According to ML-DFT-r2SCAN, LaNiCuP₂ (space group Pm, No. 6) has a plasma frequency ωp of 2.94 eV. At the ML-DFT-HSE06 level, NaAl₂O₂N (space group P6₃/mmc, No. 194) shows an estimated band gap of 5.39 eV.